{"compound": "K₂NaAlSb₂", "space_group": "Ibam, orthorhombic", "method": "ML-r2SCAN+rVV10", "density of states effective mass of holes [m_0]": 2.52}
{"compound": "PbScCuSe₃", "space_group": "P4̄3m, cubic", "method": "ML-DFT-r2SCAN", "density of states effective mass of holes [m_0]": 2.56}
{"compound": "CaFe4As2O12", "space_group": "I4/m", "method": "ML-r2SCAN+U", "density of states effective mass of holes [m_0]": 8.3}
{"compound": "Pd₂MnF₆", "space_group": "Fdd2, orthorhombic", "method": "ML-r2SCAN+U", "density of states effective mass of holes [m_0]": 8.0}